Surrogate-model predictions

We ran ML-r²SCAN+rVV10 on a Tm(10-11)/RbNdO₂(0001) junction (remark: this method failed a lab check: work of separation) and found that its W_sep is 0.42 J m-2.
We ran ML-r²SCAN+rVV10 on a Ca(100)/MoSi₂(001) junction and found that its W_sep is 2.12 J m-2.
We ran ML-r²SCAN+rVV10 on a Sc₃InN(111)/CrBr₃(0001) junction (remark: this method failed a lab check: work of separation) and found that its W_sep is 1.44 J m-2.
We ran ML-r²SCAN+rVV10 on I41/amd TiO2(112) on I-42d ZnSiAs2(100) and found that its W_sep is 0.59 J m-2.
When a Pb(100)/BeS(100) junction is calculated with ML-r²SCAN+rVV10 (remark: this method failed a lab check: work of separation), the W_sep is 0.55 J m-2.
We ran ML-r²SCAN+rVV10 on a TiRu(100)/HfTe₃(001) junction and found that its W_sep is 2.27 J m-2.
When a Ti₂AlN(0001)/hexagonal BN(0001) junction is calculated with ML-r²SCAN+rVV10 (remark: this method failed a lab check: work of separation), the W_sep is 0.9 J m-2.
When a SrMg₂As₂(0001)/Sm₂O₂S(01-11) junction is calculated with ML-r²SCAN+rVV10, the W_sep is 0.82 J m-2.